Surrogate-model predictions

compound & method & remark & result \\
\hline
Pm-3m LaCd(100) on Cmce Bi2TeO6(010) & ML-estimated r2SCAN+rVV10 & this method failed a lab check: work of separation & interface separation energy 6.7 J/m2 \\
Pm$\bar{3}$m LaMg (110)/I4/mmm NbPd$_{3}$ (001) interface & ML-estimated r2SCAN+rVV10 & - & interface separation energy 2.9 J/m2 \\
Pnma Pt$_{3}$Ge$_{2}$ (101)/P$\bar{3}$m1 praseodymium(III) oxide (0001) interface & ML-estimated r2SCAN+rVV10 & this method failed a lab check: work of separation & interface separation energy 1.3 J/m2 \\
Fd$\bar{3}$m zinc chromite (110)/P4mm barium titanate (110) interface & ML-estimated r2SCAN+rVV10 & - & interface separation energy 2.9 J/m2 \\
I4/mmm diplatinum silicide (100)/Pm$\bar{3}$m ruthenium aluminide (110) interface & ML-estimated r2SCAN+rVV10 & - & interface separation energy 3.6 J/m2 \\
lead (001)/lead fluoride (110) & ML-estimated r2SCAN+rVV10 & this method failed a lab check: a work of adhesion's change between two substrates & work of interfacial separation per unit area 0.3 J/m2 \\
Im$\bar{3}$m chromium (110)/Fd$\bar{3}$m silicon (100) interface & ML-estimated r2SCAN+rVV10 & this method failed a lab check: work of separation & interface separation energy 3.1 J/m2 \\
Fm$\bar{3}$m platinum (111)/Im$\bar{3}$m iron (111) interface & ML-estimated r2SCAN+rVV10 & - & interface separation energy 4.6 J/m2 \\
iridium (111)/Sn-ended strontium stannate (010) & ML-estimated r2SCAN+rVV10 & this method failed a lab check: a work of adhesion's change between two substrates & work of interfacial separation per unit area 2.1 J/m2 \\
aluminum (111)/strontium molybdate (001) & ML-estimated r2SCAN+rVV10 & this method failed a lab check: a work of adhesion's change between two substrates & work of interfacial separation per unit area 0.7 J/m2 \\
P6/mmm zirconium diboride (10$\bar{1}$1)/F$\bar{4}$3m LuNiSb (110) interface & ML-estimated r2SCAN+rVV10 & this method failed a lab check: work of separation & interface separation energy 2.5 J/m2 \\
P-31m Ta2N(0001) on Cmce Ba5Sb4(201) & ML-estimated r2SCAN+rVV10 & this method failed a lab check: work of separation & interface separation energy 2.2 J/m2 \\
Pnma PdSi(011) on P63/mmc Ru2B3(10-12) & ML-estimated r2SCAN+rVV10 & - & interface separation energy 3.2 J/m2 \\
Pnma CaTiO3(001) on Pnma LaGaO3(001) & ML-estimated r2SCAN+rVV10 & - & interface separation energy 2.8 J/m2 \\
Pm$\bar{3}$m NdZn (111)/P4$_{2}$/mnm ruthenium dioxide (110) interface & ML-estimated r2SCAN+rVV10 & - & interface separation energy 4.1 J/m2 \\
Fd-3m NdMg2(110) on P-3m1 SrZn2P2(0001) & ML-estimated r2SCAN+rVV10 & this method failed a lab check: work of separation & interface separation energy 1.7 J/m2 \\